Predictions of a model fitted to DFT for materials that may not exist (not first-principles results).

We ran ML-r2SCAN+rVV10 on molybdenum(110) on top of rhombohedral MoB2-structured molybdenum diboride (01−12) (remark: this method failed a lab check) and found that its work of separation is 4.5 J/m2.
When the junction between InAs₁₋ₓPₓ (x = 0.4375) and aluminum arsenide on GaAs(001) is calculated with ML-HSE06 with spin–orbit coupling (remark: this method failed a lab check), the conduction band offset of AlAs with respect to InAs₀.₅₆₂₅P₀.₄₃₇₅ is 0.6 eV.